Learned estimates of DFT results for known or invented materials (not simulated directly):

Within ML-DFT (r2SCAN), ScFeC2 [P4/nmm] is found to have an intrinsic resistivity at 300 K of 30.4 μΩ·cm.